Estimated by a model fitted to DFT

[ML-HSE06] diamond-cubic Si, vacancy-assisted diffusion of substitutional N on Si sites, q=-2: migration barrier = 2.22 eV
[estimated HSE06] cubic In2O3, V_O-Mn_i complex (remark: shallow levels aren't counted): transition level below conduction band (+4/+3) = 1.43 eV
[estimated HSE06] wurtzite GaN (space group #186), Mn_Ga-Ni_i complex (remark: shallow levels aren't counted): transition level above valence band (+1/0) = 1.22 eV
[estimated HSE06] alpha-Al2O3 (space group R-3c), Be on Al's site next to Ca on Al's site: binding energy (positive if they attract) (Be_Al(-1) + Ca_Al(-1) → Be_Al–Ca_Al(-2)) = -0.29 eV
[ML-predicted HSE06] HfO2 (space group #29), Li_Hf-Ti_Hf complex: binding energy (positive if they attract) (Li_Hf(-3) + Ti_Hf(-1) → Li_Hf–Ti_Hf(-4)) = -0.32 eV
[estimated HSE06] diamond-cubic Ge (space group Fd-3m), C on Ge's site next to interstitial Fe: binding energy (positive if they attract) (C_Ge(0) + Fe_i(+1) → C_Ge–Fe_i(+1)) = 0.1 eV
[ML-estimated HSE06] 4H-SiC (space group #186), Cl_C-Be_i complex: binding energy (positive if they attract) (Cl_C(+1) + Be_i(0) → Cl_C–Be_i(+1)) = 1.19 eV
[estimated HSE06] ordered Hf0.5Zr0.5O2 (space group #7), V_Hf-V_Zr complex, alloy in an ordered configuration: binding energy (positive if they attract) (v_Hf(-1) + v_Zr(-1) → v_Hf–v_Zr(-2)) = 1.39 eV
[surrogate HSE06] cubic BAs (space group F-43m), Sc on B's site next to interstitial Li: binding energy (positive if they attract) (Fermi level at the valence band's top) = 0.4 eV
[surrogate HSE06] monoclinic ZrO2 (space group #14), Ge_Zr-In_Zr complex: binding energy (positive if they attract) (Ge_Zr(0) + In_Zr(-1) → Ge_Zr–In_Zr(-1)) = 0.2 eV
[estimated r2SCAN] GaSb (space group F-43m), Mn migration by the interstitial mechanism, zinc-blende, charge +2: migration barrier = 0.55 eV
[ML-estimated HSE06] zinc-blende InP, He_i diffusion, q=+2: migration barrier = 1.1 eV
[ML-HSE06] monoclinic Ga2O3, Cl_O-W_Ga complex (remark: shallow levels aren't counted): transition level above valence band (+2/+1) = 2.95 eV
[ML-HSE06] tungstenite (WS2) (space group #194), Se_S-O_i complex: binding energy (positive if they attract) (Se_S(0) + O_i(-2) → Se_S–O_i(-2)) = -0.04 eV
[ML-predicted r2SCAN] fcc Cu, vacancy-assisted diffusion of substitutional Cl on Cu sites: migration barrier = 0.71 eV
[ML-estimated r2SCAN] rutile TiO2, Al_i diffusion, q=+1: migration barrier = 1.32 eV